| Compound | Symmetry | Case | Method | Result |
|---|---|---|---|---|
| samarium zinc aluminum antimonide (Sm16Zn7AlSb32) | I-42m, no. 121 | - | ML-r²SCAN+rVV10 | elastic constant C13 42 GPa |
| calcium vanadium antimonide (Ca5VSb5) | Pbcm, no. 57 | - | ML-DFT-HSE06 | optical anisotropy Δn 0.267 |
| BaSr2Np2FeO9 | P63/mmc, no. 194 | - | ML-r²SCAN+U | Poisson's ratio 0.324 |
| NbIrAgZn | F-43m | - | ML-DFT-r2SCAN | optical reflectivity R at 633 nm 55.2 % |
| Cs2Sn(IO3)6 | R-3, no. 148 | - | ML-DFT-r2SCAN | highest polar longitudinal optical phonon frequency 828 cm-1 |
| Sc6Al2Si | P-62m | - | ML-DFT-r2SCAN | energy of the lowest-lying plasmon 13.9 eV |
| Ca4Ru2Cu | R-3m | - | ML-DFT-r2SCAN | imaginary part of the interband dielectric function at 5 eV 3.45 |
| intermetallic Sc3Zr2Pt2 | C2/m, no. 12 | - | ML-DFT-r2SCAN | optical reflectivity R at 633 nm 55.8 % |
| scandium platinum antimonide (ScPt5Sb) | P4/mmm, no. 123 | - | ML-DFT-r2SCAN | total solar absorptance of an opaque surface 38.5 % |
| calcium zinc silicide (CaZn4Si2) | Cmmm, no. 65 | - | ML-DFT-r2SCAN | elastic constant C66 39.0 GPa |
| GaAs/ZnSe0.75Te0.25 on Zn0.875Cd0.125Se(001) | - | - | ML-HSE06+SOC | predicted E_g(GaAs) 1.18 eV |
| (013)-oriented intermetallic LaPtAl surface | Pnma, no. 62 | - | ML-DFT-r2SCAN | direction-averaged surface stress (tensile positive) 1.83 N/m |
| Y4As2O | I4/mmm, no. 139 | - | ML-DFT-r2SCAN | imaginary part of the interband dielectric function at 2 eV 7.0 |
| AgBiO(SeO4) | C2/c, no. 15 | - | ML-DFT-r2SCAN | mass per unit volume 6.54 g/cc |
| calcium strontium fluoride (Ca2SrF6) | P21/c, no. 14 | - | ML-r²SCAN shifted to the HSE06 gap | V_d 107 |
| TlS6F2 | P-1 | (010) surface | ML-r²SCAN+rVV10 | predicted electronic band gap of the surface 2.17 eV |